Surrogate-model predictions

Pm-3m NbRh3(100) on P6/mmm ZrB2(11-20)
functional: ML-predicted r²SCAN+rVV10
work of separation: 4.81 J/m²

film of cubic Ge(110) on hexagonal LaSeF(10-10)
functional: ML-predicted r²SCAN+rVV10
work of separation: 0.53 J/m²

film of tetragonal CuAl2(101) on rhombohedral Ba3As2O8(01-12)
functional: ML-predicted r²SCAN+rVV10
remark: this method failed a lab check: work of separation
work of separation: 1.1 J/m²

Pm-3m MgPd(110) on P63/mcm Zr5Ge3(10-10)
functional: ML-predicted r²SCAN+rVV10
work of separation: 2.99 J/m²